Source of all values: a machine-learned model estimating the named method's output, not calculations or measurements. Some random noise has been added.

Method: surrogate r2SCAN+rVV10; property: interfacial work of separation; structure: C40-type TaSi2(10-11) coated with Sb(0001), with 12.9 atoms of C per square nanometre at the boundary (remark: this method has passed no lab check, and failed one on pairs that react); value: 0.64 J/m2.
Checked the surrogate r2SCAN+rVV10 work of separation (relaxed separated slabs minus the joined interface, per unit area, with the impurity on its preferred side) for the interface between Bi(0001) and matlockite-type BiOCl(001) containing Cl at a dose of 7.4e14 cm^-2 (remark: this method failed a lab check: a work of adhesion's change between two substrates) and got about 0.2 J/m2.
For a system consisting of an interface holding 8.3e14 atoms/cm² of Cl between Cu(111) and Fe2P-type Pd2Si(0001) (remark: not checked against measurements), the surrogate r2SCAN relaxed film-substrate work of separation is 0.46 J/m2.
Question: For Ag(111) in contact with fluorite-type CoSi2(111) across an interface containing 1.1e15 atoms/cm² of C (remark: not checked against measurements), what is the separation energy per unit area (after relaxation, impurity kept on the side that minimizes the energy) in surrogate r2SCAN? Answer: about 0.50 J/m².
The predicted work of separation (relaxed separated slabs minus the joined interface, per unit area, with the impurity on its preferred side) for the RuAl(110)/B-ended ZrB2(0001) (aluminium diboride structure) boundary decorated with C at an areal density of 3.1 nm^-2 (remark: this method has passed no lab check, and failed one on pairs that react), using surrogate r2SCAN+rVV10, is about 4.0 J/m².
Modelling C-ended WC(0001) (tungsten carbide structure) coated with Zn(0001), with 13.7 Cr atoms per square nanometre at the boundary (remark: this method has passed no lab check, and failed one on pairs that react) with surrogate r2SCAN+rVV10, one finds that the work of separation is 2.7 J/m2.
Turning to the Sn(100)/rock salt-type NbN(001) junction incorporating F at 12.4 atoms per nm² (remark: not checked against measurements), the surrogate r2SCAN relaxed work of separation (impurity left on the energetically preferred surface) amounts to 0.4 J/m².
